Rough figures, taken from calculations and perturbed at random

* monoclinic HfO2, N on O's site next to Sn on Hf's site: approximate HSE06 (remark: the host may rearrange around N_O–Sn_Hf(+5); the host may rearrange around N_O(+6); N_O(+6) may not be converged) binding energy (Fermi level at the host's own trapped hole's level) 0.04 eV
* theta-Al2O3, substitutional Si on the Al sublattice next to Si on the Al site: approximate HSE06 energy released by the reaction Si_Al(-1) + Si_Al(+1) → Si_Al–Si_Al(0) 1.53 eV